Estimates, from a fitted model

Ag2Cu9Nd2Sc2Sn6 — ML-estimated Debye temperature: 312 K
CdGaORb — ML-estimated Debye temperature: 200 K